Estimates from a network trained on simulations for real and hypothetical materials (not first-principles results)

ML-r2SCAN meta-GGA predicts that ZrZn2Si2 (P-3m1, #164) has a specific heat at constant volume at 298 K of 0.41 J g⁻¹ K⁻¹.